Estimates, from a fitted model

For each compound: ML-estimated bulk modulus [GPa]; ML-estimated enthalpy of formation [eV per atom]
ScLiSe₂ = 48 -1.80
Cu₂Tl₂SrBa₂O₈ = 110 -1.75
AlBaH₅ = 35 -0.39
tetragonal LaSbO [P4/nmm, no. 129] = 70 -2.44
CHoNi = 150 -0.54
InGdTeSe₂ = 36 -1.25
Ag₁.₉₉Te₀.₅Se₀.₅ = 58 -0.12
Ho₂O₂CN₂ = 130 -2.38
Mn₃Co₂O₇.₉₇Se₀.₀₃ = 170 -1.74
Cr₂H = 200 0.00
MnK₂Br₄ = 17 -1.72
CoSrSi₅ = 100 -0.33
CrC₆N₄O₂ = 16 -0.02
Ta2Se5 = 43 -0.78
Co13Ti2 [R-3m] = 190 -0.16
Ir₃RbS₅ = 78 -0.61
Sc₀.₅Zr₀.₂F₃.₈ = 17 -2.85
Sn₂Fe₂S₇ = 40 -0.51
AgAl₀.₅₅Fe₀.₄₅Ge₂O₆ = 110 -1.84
Sm₂Rh₁.₇₇₅₆Pd₀.₁₅₄₄Cd = 90 -0.65
SrCaGe₂O₆ = 100 -2.65
ZnLi₂CsI₄Br = 12 -1.39
Sr0.94Ba0.06O = 90 -3.05
Cu₃GdBa₂O₇ = 110 -2.11